| formula | space group | system | method | remark | result |
|---|---|---|---|---|---|
| Mn8P | Pmmn | - | ML-r2SCAN | - | position of the reflectivity dip 487 nm |
| monoclinic C2H5CsS | No. 14 | - | ML-r2SCAN+rVV10 | - | predicted minimum direct band gap 3.63 eV |
| LaMnInCoO8 | P-1 | at 300 K | ML-r2SCAN+U | - | median MFP of heat-carrying phonons 20.2 nm |
| hexagonal Ti16SiN8As7 | No. 187 | - | ML-r2SCAN | - | net magnetization 0.001 μB/atom |
| hexagonal In3Ag2PtBi3 | No. 189 | - | ML-r2SCAN | - | reflectivity for light of wavelength 550 nm 68.1 % |
| triclinic AlLi6SbSe3S4 | No. 2 | - | ML-HSE06 | - | refractive index 2.11 |
| rhombohedral SmKS2 | No. 166 | - | ML-r2SCAN+rVV10 | - | zero-point vibrational energy (ZPVE) 31.3 meV atom⁻¹ |
| tetragonal Ni9CoCr2 | No. 123 | - | ML-r2SCAN | - | modulus of elasticity in tension 260 GPa |
| orthorhombic CdMgPbO4 | No. 74 | - | ML-r2SCAN+rVV10 shifted to the HSE06 gap | - | static electronic birefringence 0.057 |
| monoclinic WFeLaSrO6 | No. 11 | - | ML-r2SCAN | - | phonon contribution to the Helmholtz free energy (T = 200 K) 41.3 meV atom⁻¹ |
| LiZnGaBr4 | P21/m | - | ML-HSE06 | - | predicted Eg (with SOC) 4.16 eV |
| tetragonal PbNa | No. 142 | - | ML-r2SCAN shifted to the HSE06 gap | - | n(E ⊥ c) at 589 nm 3.03 |
| orthorhombic Ru4Ta3Y | No. 47 | - | ML-r2SCAN | - | ε″ (interband, 1.5 eV) 21.2 |
| tetragonal ScAgSiS4 | No. 82 | - | ML-r2SCAN | - | hole effective mass in the ab plane 3.6 m0 |
| AgMg6Zn2 | C2/m | - | ML-r2SCAN | - | smallest eigenvalue of the unscreened plasma frequency tensor 6.41 eV |
| cubic Cr2BeS4 | No. 227 | - | ML-r2SCAN | - | density of states effective mass of holes 4.2 m0 |
| cubic Y5B17Ir12 | No. 216 | - | ML-r2SCAN | - | lowest energy among non-FM spin configurations, referenced to FM 2 meV per magnetic atom |
| monoclinic Al3Sb3Te2(010) slab | No. 7 | - | ML-r2SCAN+rVV10 | - | predicted forbidden gap width at the crystal surface 0.99 eV |
| cubic Hg4Ag(100) slab | No. 229 | - | ML-r2SCAN | - | mean in-plane tensile surface stress 0.32 N/m |
| TaO2(100)/TiAlN2(001) [rock salt (100)] junction, coincidence cell 2 | - | - | ML-r2SCAN+rVV10 | - | shortest film–substrate distance 1.84 Å |
| triclinic N8H6Br2O2 | No. 2 | - | ML-r2SCAN+SOC | - | conduction-electron spin splitting 0.0 meV |
| Ti-terminated Ti2SC(0001) (211 MAX type) with an Ir(111) overlayer | - | - | ML-r2SCAN+rVV10 | this method failed a lab check | adhesion energy Wad (capped at twice the metal's surface energy) 5.8 J m⁻² |
| monoclinic RuFeP6 | No. 12 | - | ML-r2SCAN+rVV10 | - | maximum sphere-projected spin moment 0.87 Bohr magnetons |
| cubic Sn2Sc2O7 | No. 227 | - | ML-r2SCAN | - | transverse acoustic velocity 4.23 km/s |